Surrogate-model predictions

crystal, method, interfacial work of separation [J/m2]
R-3c InF3(01-12) on Pca21 HfO2(210), ML-predicted r2SCAN+rVV10, 1.52
TiSi2(010) (Fddd)/hexagonal NbN(10-11), ML-predicted r2SCAN+rVV10, 3.07